The numbers that follow are not calculations or measurements: all are machine-learned estimates of what the specified method would give. Some random noise has been added.

For the pairwise binding energy of the nearest-neighbour configuration of a single As vacancy and substitutional Na on the Al site in AlAs (remark: all defects neutral), ML-estimated HSE06 yields 3.5 eV.
The ML-estimated HSE06 neutral-pair binding energy for one Ge atom in place of a host Al atom with Cl substituting for O as its nearest neighbour in α-Al2O3 is about 0.6 eV.
For C occupying one Cu site with one Cl atom in an interstitial position as its nearest neighbour in Cu2O (Pn-3m) (remark: all defects neutral), the binding energy at the ML-estimated HSE06 level of theory is 1.6 eV.
The table lists the ML-estimated HSE06 neutral-pair binding energy (positive when the pair is more stable than its separate neutral parts) for one B atom in an interstitial position and Cd on the Sn sublattice on neighbouring sites in SnO as 1.7 eV.
For a single Sn atom replacing Cd next to an empty Te lattice site in zinc-blende CdTe, ML-estimated HSE06 gives the binding energy (neutral pair relative to its separate neutral parts, positive if bound) as 0.9 eV.
In the ML-estimated HSE06 description of one Li atom in an interstitial position directly beside the Si monovacancy in 4H-SiC, the neutral complex binding energy is 4.9 eV.
Checked the ML-estimated HSE06 binding energy (energy released when two neutral defects form a neutral pair) for the nearest-neighbour configuration of the Cr interstitial and one Pt atom in place of a host Zn atom in ZnS (F-43m) and got 2.64 eV.
The ML-estimated HSE06 prediction for the defect-defect binding energy of P on the S sublattice in the first coordination shell of Zn substituting for Mo in bulk 2H-MoS2 (remark: all defects neutral) is about 0.1 eV.
When the Cr_i defect directly beside an extra Fe atom between lattice sites in quartz-type GeO2 is treated with ML-estimated HSE06, the pair binding energy (energy of the isolated neutral defects minus that of the neutral pair) is 1.3 eV.
Q: What is the ML-estimated HSE06 defect-defect binding energy for the first-neighbour pair formed by the Pd_i defect and the O monovacancy in rutile GeO2 (remark: all defects neutral)? A: 4.22 eV.
Result for the Cr_i defect next to the C vacancy in 3C-SiC (remark: all defects neutral), ML-estimated HSE06 level, pair binding energy: 3.8 eV.
According to ML-estimated HSE06, the binding energy (drop in energy from two distant neutral defects to one neutral pair) for a defect pair in TiO2 (I41/amd) with Ta occupying one Ti site next to a single As atom replacing O equals 1.5 eV.
